Machine-learning estimates for real and hypothetical materials.

At the ML-r2SCAN with HSE06 band edges level, LuB2 on InGaAs2(001) (remark: this method failed a lab check) shows a Schottky barrier Φ_n of -0.22 eV. According to ML-r2SCAN with HSE06 band edges, a NbB2 contact to Si(110), with Ge segregated at the interface (remark: this method failed a lab check) has a Schottky barrier Φ_n of 0.44 eV. At the ML-r2SCAN with HSE06 band edges level, a NiZn contact to Si(110) (remark: this method failed a lab check) shows a Schottky barrier Φ_n of 0.48 eV. At the ML-r2SCAN with HSE06 band edges level, a VGe2 contact to GaAs(100) (remark: this method failed a lab check) shows a Schottky barrier Φ_n of 0.66 eV. According to ML-r2SCAN with HSE06 band edges, a ZrIr2 contact to 3C-SiC(100) (remark: this method failed a lab check) has a Schottky barrier Φ_n of 0.66 eV. According to ML-r2SCAN with HSE06 band edges, a Nb3Ga contact to AlGaAs2(001) (remark: this method failed a lab check) has a Schottky barrier Φ_n of 0.85 eV. At the ML-r2SCAN with HSE06 band edges level, Fe3Si on ZnS(001) (remark: this method failed a lab check) shows a Schottky barrier Φ_n of 1.32 eV. According to ML-r2SCAN with HSE06 band edges, a RhPb contact to SiGe(110) (remark: this method failed a lab check) has a Schottky barrier Φ_n of 0.77 eV. At the ML-r2SCAN with HSE06 band edges level, TiRh3 on 3C-SiC(110) (remark: this method failed a lab check) shows a Schottky barrier Φ_n of 0.70 eV. At the ML-r2SCAN with HSE06 band edges level, an AuSn contact to diamond(110) (remark: this method failed a lab check) shows a Schottky barrier Φ_n of 4.07 eV. According to ML-r2SCAN with HSE06 band edges, a Ca3Au contact to Si(111) (remark: this method failed a lab check) has a Schottky barrier Φ_n of 0.40 eV. At the ML-r2SCAN with HSE06 band edges level, an YC2 contact to Si(100) (remark: this method failed a lab check) shows a Schottky barrier Φ_n of 0.29 eV. According to ML-r2SCAN with HSE06 band edges, a LaZn5 contact to AlN(000-1) (remark: this method failed a lab check) has a Schottky barrier Φ_n of 2.91 eV. At the ML-r2SCAN with HSE06 band edges level, a C49-TiSi2 contact to AlGaN2(000-1) (remark: this method failed a lab check) shows a Schottky barrier Φ_n of 1.56 eV. At the ML-r2SCAN with HSE06 band edges level, an YSe contact to GaN(000-1) (remark: this method failed a lab check) shows a Schottky barrier Φ_n of 0.27 eV. At the ML-r2SCAN with HSE06 band edges level, a ScRh3 contact to diamond(110) (remark: this method failed a lab check) shows a Schottky barrier Φ_n of 4.22 eV.